These calculated values have been blurred a little, so none is exact.

[approximate r²SCAN+rVV10 with HSE06 band edges] The n-type barrier height for ML SnS2/Cu3Au(111) (remark: the sheet didn't stay whole; this method failed a lab check: a barrier's change between two contacts, against spectra) is about 0.1 eV.
The entry for the titanium–vacancy pair moving on the rhodium sublattice in Rh records the approximate r²SCAN formation energy of a vacancy as 2.07 eV.
The table lists the approximate HSE06 E_b for Fermi level at the host's own trapped hole's level (positive if bound) for Zn_In-Sn_In in c-In2O3 (remark: the host may rearrange around Zn_In(+1)) as about -0.4 eV.
Method: approximate r²SCAN; property: transition level ε(6+/4+) measured from the VBM; structure: S on O's site in bixbyite In2O3 (Ia-3) (remark: the host may rearrange around S_O(+6); S_O(+6) may not be converged; the host may rearrange around S_O(+4); S_O(+4) may not be converged); value: about 0.14 eV.
The approximate r²SCAN+rVV10 with HSE06 band edges data give the valence band step from GaAs to InGaO3 for InGaO3(11-20) grown on GaAs(110) as -2.95 eV.
For Ru migration by the interstitial mechanism in La2O3 (P-3m1, hexagonal, charge +1, unpaired electrons: 1), approximate r²SCAN gives the activation barrier for 3D migration (upper bound) as 2.3 eV.
[approximate PBE0] The transition level ε(3+/2+) measured from the VBM for Va_O-F_O in corundum (Al2O3) is about 3.26 eV.
The energy barrier for three-dimensional migration for Ge_i diffusion in GaAs (q = +2), according to approximate r²SCAN, is 1.74 eV.
As for Zn on In's site next to a vacancy of In in bixbyite In2O3 (Ia-3) (remark: the host may rearrange around Zn_In–v_In(0)), the E_b for neutral defects (positive if bound) with approximate HSE06 comes out at about 1.36 eV.
If you need the unrelaxed work of adhesion for ML SnSe2/TiS2, approximate r²SCAN+rVV10 gives about 0.6 J m-2.
Approximate r²SCAN predicts the ΔE_seg (bulk Ge → interface) for arsenic replacing germanium or silicon at the interface between the Ge layer and the Si0.25Ge0.75(001) substrate (2D concentration of 1.59×10¹⁴ atoms per cm²) (remark: the alloy is an ordered stand-in) to be about -0.04 eV.
